ML estimates for possibly hypothetical materials

Calculations on ScGeTaN4 (P41) with ML-r²SCAN yield a predicted energy gap of 0.50 eV.

Calculations on the (10-11) facet of SrHf(BO3)2 (R-3, #148) (from the bulk band edges) with ML-r²SCAN yield an ionization potential of 7.33 eV.